ML-r2SCAN+rVV10 gives MoTe2 monolayer/Re(0001) an energy per unit area to separate the interface into unrelaxed slabs of 1.4 J/m^2.
ML-HSE06 with spin–orbit coupling predicts that an In0.6875Ga0.3125As/In0.5Al0.5As0.75Sb0.25 heterostructure on GaSb(001) (remark: this method failed a lab check) has a valence band offset E_v(In0.6875Ga0.3125As) − E_v(In0.5Al0.5As0.75Sb0.25) of 0.1 eV.